These calculated values have been blurred a little, so none is exact

* HfZrO₄ (Pc, #7), defect pair of a Sr-for-Hf substitution and a Ga-for-Hf substitution, alloy with ordered site occupancy: approximate HSE06 (remark: the host may rearrange around Ga_Hf–Sr_Hf(0); the host may rearrange around Ga_Hf–Sr_Hf(-1)) charge-state transition level (1−/0) under the CBM 4.7 eV
* cubic Sc2O3 (Ia-3), Al on Sc's site next to Mg on Sc's site: approximate HSE06 pair binding energy for Al_Sc⁰ + Mg_Sc⁰ ⇌ (Al_Sc–Mg_Sc)⁰ (energy released on pairing) -0.03 eV
* ZrSiO₄ (I4₁/amd, #141), defect pair of interstitial H and a Zr vacancy: approximate HSE06 (remark: the host may rearrange around v_Zr–H_i(+1); the host may rearrange around v_Zr(0)) pair binding energy for V_Zr⁰ + Hᵢ¹⁺ ⇌ (V_Zr–Hᵢ)¹⁺ (energy released on pairing) 1.72 eV
* TiO2 (I41/amd), Ru migration by the interstitial mechanism, anatase, charge +2: approximate r2SCAN migration barrier for 3D diffusion 1.79 eV
* diamond-cubic Si, vacancy-assisted diffusion of substitutional Sb on Si sites, charge state -1: approximate r2SCAN migration barrier for 3D diffusion 0.95 eV
* zircon-type HfSiO₄, defect pair of interstitial H and an O vacancy: approximate HSE06 charge-state transition level (3−/2−) referenced to the VBM 6.43 eV
* wurtzite AlN (P63mc), B on Al's site next to a vacancy of N: approximate HSE06 (remark: B_Al–v_N can rearrange into a lower defect) pair binding energy for B_Al⁰ + V_N¹⁻ ⇌ (B_Al–V_N)¹⁻ (energy released on pairing) 0.57 eV
* β-Si3N4 (P63/m), Mg on Si's site next to a vacancy of N: approximate HSE06 charge-state transition level (3−/2−) referenced to the VBM 4.86 eV